# Surrogate-model predictions for materials that may not exist (not first-principles results)

| Formula | Symmetry | Theory | Surface energy σ [J m⁻²] |
|---|---|---|---|
| (101̄1) Nb₃O₃Cl surface | R3̄ | ML-r2SCAN | 0.75 |